Machine-learning estimates, not calculations

Within ML-r2SCAN+rVV10, CoPt (100) [P4/mmm] on a cadmium telluride (110) [F-43m] substrate (remark: this method failed a lab check: work of separation) is found to have a separation work of 1.72 J m-2.
I4/mcm Ta2B(101) on Fm-3m RbCl(100) was studied in ML-r2SCAN+rVV10 (remark: this method failed a lab check: work of separation), where its separation work equals 0.67 J m-2.
molybdenum (100) [Im-3m] on a NbRu (101) [P4/mmm] substrate was studied in ML-r2SCAN+rVV10, where its separation work equals 4.91 J m-2.
Within ML-r2SCAN+rVV10, Cmcm AgCuS(010) on Pa-3 PtP2(100) is found to have a separation work of 1.55 J m-2.
Within ML-r2SCAN+rVV10, copper(I) chloride (110) [F-43m] on a copper indium sulfide (110) [I-42d] substrate is found to have a separation work of 0.89 J m-2.
Within ML-r2SCAN+rVV10, I4/mmm WSi2(001) on Cmcm Ca3VN3(100) (remark: this method failed a lab check: work of separation) is found to have a separation work of 1.31 J m-2.
I41/amd ZrSiO4(110) on P3121 Te(10-10) was studied in ML-r2SCAN+rVV10, where its separation work equals 0.26 J m-2.
Nb$_{6}$C$_{5}$ (110) [C2/m] on a MgAg (110) [Pm-3m] substrate was studied in ML-r2SCAN+rVV10, where its separation work equals 2.47 J m-2.
chromium monoboride (010) [Cmcm] on a PtCoO$_{2}$ (0001) [R-3m] substrate was studied in ML-r2SCAN+rVV10, where its separation work equals 5.83 J m-2.
Cr$_{3}$C (011) [Pnma] on a Ba$_{2}$OTe (001) [P4/nmm] substrate was studied in ML-r2SCAN+rVV10 (remark: this method failed a lab check: work of separation), where its separation work equals 1.11 J m-2.
Within ML-r2SCAN+rVV10, I4/mcm V5Si3(101) on Pbcn Mo2C(111) is found to have a separation work of 4.96 J m-2.
P6222 TaGe2(10-10) on Pnma NiSi(001) was studied in ML-r2SCAN+rVV10, where its separation work equals 3.25 J m-2.
P-31c Ti6O(10-10) on P4/mmm MnIr(112) was studied in ML-r2SCAN+rVV10, where its separation work equals 4.52 J m-2.
Pca21 ZrO2(110) on Pna21 ZnGeN2(010) was studied in ML-r2SCAN+rVV10, where its separation work equals 1.53 J m-2.
Within ML-r2SCAN+rVV10, Pt$_{2}$Si$_{3}$ (10-10) [P6$_{3}$/mmc] on a gallium arsenide (110) [F-43m] substrate (remark: this method failed a lab check: work of separation) is found to have a separation work of 1.11 J m-2.
titanium diboride (10-11) [P6/mmm] on a platinum digermanide (110) [Pnnm] substrate was studied in ML-r2SCAN+rVV10, where its separation work equals 2.58 J m-2.
Within ML-r2SCAN+rVV10, CoPt (001) [P4/mmm] on a magnesium germanium phosphide (110) [I-42d] substrate (remark: this method failed a lab check: work of separation) is found to have a separation work of 3.29 J m-2.
Within ML-r2SCAN+rVV10, calcium telluride (100) [Fm-3m] on a CuPN$_{2}$ (101) [I-42d] substrate is found to have a separation work of 1.67 J m-2.
SrSn (010) [Cmcm] on a LiTa$_{3}$O$_{8}$ (110) [C2/c] substrate was studied in ML-r2SCAN+rVV10 (remark: this method failed a lab check: work of separation), where its separation work equals 0.97 J m-2.
Within ML-r2SCAN+rVV10, TmAu (111) [Pm-3m] on a titanium aluminide (101) [P4/mmm] substrate is found to have a separation work of 2.68 J m-2.
Im-3m Ta(100) on I-42m Zr3GeO8(101) was studied in ML-r2SCAN+rVV10 (remark: this method failed a lab check: work of separation), where its separation work equals 2.42 J m-2.
potassium fluoride (100) [Fm-3m] on an InSbS$_{3}$ (001) [Pnma] substrate was studied in ML-r2SCAN+rVV10, where its separation work equals 0.21 J m-2.
Within ML-r2SCAN+rVV10, Na$_{2}$HgO$_{2}$ (001) [I4/mmm] on a tin dioxide (110) [P4$_{2}$/mnm] substrate is found to have a separation work of 0.64 J m-2.
platinum (111) [Fm-3m] on a barium trisulfide (101) [P-42$_{1}$m] substrate was studied in ML-r2SCAN+rVV10 (remark: this method failed a lab check: work of separation), where its separation work equals 1.35 J m-2.
Within ML-r2SCAN+rVV10, Pt(001) on GaN(10−10) (wurtzite structure) (remark: this method failed its lab check) is found to have an ideal work of separation (W$_{sep}$) of 2.76 J m-2.
pentatitanium trisilicide (10-11) [P6$_{3}$/mcm] on an IrGe (011) [Pnma] substrate was studied in ML-r2SCAN+rVV10, where its separation work equals 3.66 J m-2.
Within ML-r2SCAN+rVV10, CoGa$_{3}$ (111) [P4$_{2}$/mnm] on a nickel nitride (0001) [P6$_{3}$22] substrate is found to have a separation work of 3.41 J m-2.
Within ML-r2SCAN+rVV10, KPrS$_{2}$ (10-14) [R-3m] on an indium arsenide (110) [F-43m] substrate is found to have a separation work of 0.53 J m-2.
Within ML-r2SCAN+rVV10, yttrium dihydride (110) [Fm-3m] on a FeAl$_{6}$ (001) [Cmcm] substrate is found to have a separation work of 1.9 J m-2.
Within ML-r2SCAN+rVV10, a platinum (001)/orthorhombic perovskite-structured calcium titanate (100) stack (remark: this method failed a lab check: a work of adhesion's change between two substrates) is found to have an ideal work of separation (W$_{sep}$) of 1.11 J m-2.
a CuAu (101)/C-terminated antiperovskite-structured Ti$_{3}$AlC (111) stack was studied in ML-r2SCAN+rVV10 (remark: this method has passed no lab check, and failed one on pairs that react), where its ideal work of separation (W$_{sep}$) equals 2.99 J m-2.
Within ML-r2SCAN+rVV10, an AgMg (110)/C-terminated antiperovskite-structured Ti$_{3}$AlC (111) stack (remark: this method has passed no lab check, and failed one on pairs that react) is found to have an ideal work of separation (W$_{sep}$) of 2.77 J m-2.